Estimates for ideal, clean interfaces

Fm-3m Co2MnGa(110) on P-3m1 TiTe2(0001) / surrogate r2SCAN+rVV10 / work of separation: 1.24 J/m²
PdHg(101)/Hf3Si2(110) / surrogate r2SCAN+rVV10 / work of separation: 3.54 J/m²
Sc2Si2O7(010)/BaSe(100) / surrogate r2SCAN+rVV10 / work of separation: 0.84 J/m²
Ir(001)/NiSi2(110) interface / surrogate r2SCAN+rVV10 (remark: this method has passed no lab check, and failed one on pairs that react) / work of separation: 4.86 J/m²
Pt(001)/MgB-ended MgB2(10−14) interface / surrogate r2SCAN+rVV10 (remark: this method has passed no lab check, and failed one on pairs that react) / work of separation: 4.19 J/m²
P63/mmc Tm(0001) on Im-3m W(111) / surrogate r2SCAN+rVV10 / work of separation: 4.01 J/m²
PrH2(111)/ZrN(100) / surrogate r2SCAN+rVV10 / work of separation: 1.53 J/m²
Mo5Si3(101)/RuB2(001) / surrogate r2SCAN+rVV10 / work of separation: 4.37 J/m²
ZrSe2(0001)/SrTiN2(001) / surrogate r2SCAN+rVV10 / work of separation: 0.71 J/m²
V(110)/TaN-ended Ta2N(11−21) interface / surrogate r2SCAN+rVV10 (remark: this method has passed no lab check, and failed one on pairs that react) / work of separation: 4.62 J/m²
NbRh3(110)/BaSnO3(100) / surrogate r2SCAN+rVV10 (remark: this method failed a lab check: work of separation) / work of separation: 2.53 J/m²
GaO2H(100)/Bi2Te2Se(0001) / surrogate r2SCAN+rVV10 / work of separation: 0.23 J/m²